Machine-learning estimates, not calculations

wurtzite GaN, Cr_i-N_i by ML-hybrid DFT (HSE06) → binding energy (positive if they attract) (Fermi level at the conduction band's bottom) 1.62 eV
cubic In2O3, Ca_In-F_O by ML-predicted hybrid DFT (HSE06) → binding energy (positive if they attract) (Fermi level at the host's own trapped hole's level) 0.21 eV
diamond-cubic Ge (Fd-3m), Zn on Ge's site next to a vacancy of Ge by ML-predicted hybrid DFT (HSE06) → binding energy (positive if they attract) (Zn_Ge(-2) + v_Ge(-1) → Zn_Ge–v_Ge(-3)) 0.52 eV
cubic GaAs, Sc_Ga-Ni_i by ML-hybrid DFT (HSE06) → binding energy (positive if they attract) (Sc_Ga(0) + Ni_i(+2) → Sc_Ga–Ni_i(+2)) 0.14 eV